ML estimates for known or invented materials (not calculations).

Calculations on amorphous InAsSe (atomic ratio In:As:Se = 9:8:83) with ML-r²SCAN+rVV10 (remark: a learned potential made the glass) yield a Young's modulus E of 15.8 GPa.

With ML-r²SCAN+rVV10, we obtain for amorphous GaS (atomic ratio Ga:S = 44:56) (remark: a learned potential made the glass) a Young's modulus E of 49.6 GPa.

Calculations on amorphous GaSiTeS (atomic ratio Ga:Si:Te:S = 30:3:56:11) with ML-r²SCAN+rVV10 (remark: a learned potential made the glass) yield a Young's modulus E of 25.9 GPa.

Calculations on amorphous MoAl (atomic ratio Mo:Al = 51:49) with ML-DFT (r2SCAN) (remark: a learned potential made the glass; the modulus is about 15% above a fully relaxed glass's) yield a Young's modulus E of 164 GPa.

Calculations on amorphous Ti–Hf–O–N (21 at.% Ti, 17.2 at.% Hf, 32.1 at.% O and 29.6 at.% N) with ML-r²SCAN+rVV10 (remark: a learned potential made the glass) yield a Young's modulus E of 160 GPa.

With ML-r²SCAN+rVV10, we obtain for amorphous Si–La–B–O–N (19.6 at.% Si, 10.4 at.% La, 8.5 at.% B, 49.2 at.% O and 12.3 at.% N) (remark: a learned potential made the glass) a Young's modulus E of 78 GPa.

Calculations on amorphous C91N4Si5 at 2.710 g/cm³ with ML-r²SCAN+rVV10 (remark: a learned potential made the glass) yield a Young's modulus E of 410 GPa.

With ML-r²SCAN+rVV10, we obtain for amorphous Nb62Fe30N4Si4 at 2.937 g/cm³ (remark: a learned potential made the glass) a Young's modulus E of 197 GPa.

Calculations on amorphous Al–Si–Sc–O–N (22.6 at.% Al, 8.7 at.% Si, 8.3 at.% Sc, 53.8 at.% O and 6.6 at.% N) with ML-r²SCAN+rVV10 (remark: a learned potential made the glass) yield a Young's modulus E of 135 GPa.

With ML-r²SCAN+rVV10, we obtain for amorphous Pb–Ca–Sn–O (30.6 at.% Pb, 12.9 at.% Ca, 4.3 at.% Sn and 52.2 at.% O) (remark: a learned potential made the glass) a Young's modulus E of 39.1 GPa.

Calculations on amorphous Ti–Y–Nb–O (19.4 at.% Ti, 9.5 at.% Y, 5.1 at.% Nb and 65.9 at.% O) with ML-r²SCAN+rVV10 (remark: a learned potential made the glass) yield a Young's modulus E of 116 GPa.

With ML-r²SCAN+rVV10, we obtain for amorphous SnTeS (atomic ratio Sn:Te:S = 3:82:15) (remark: a learned potential made the glass) a Young's modulus E of 19.1 GPa.

Calculations on amorphous Hf–Si–Al–O–N (13.8 at.% Hf, 13.4 at.% Si, 13.4 at.% Al, 29.7 at.% O and 29.7 at.% N) with ML-r²SCAN+rVV10 (remark: a learned potential made the glass) yield a Young's modulus E of 167 GPa.

Calculations on amorphous AsSbSe (atomic ratio As:Sb:Se = 15:8:77) with ML-r²SCAN+rVV10 (remark: a learned potential made the glass) yield a Young's modulus E of 14.3 GPa.

With ML-r²SCAN+rVV10, we obtain for amorphous Ti–Al–O (23.9 at.% Ti, 11.3 at.% Al and 64.8 at.% O) (remark: a learned potential made the glass) a Young's modulus E of 136 GPa.

With ML-DFT (r2SCAN), we obtain for Co0.71Fe0.16Ge0.13 glass (remark: a learned potential made the glass; the modulus is about 15% above a fully relaxed glass's) a Young's modulus E of 147 GPa.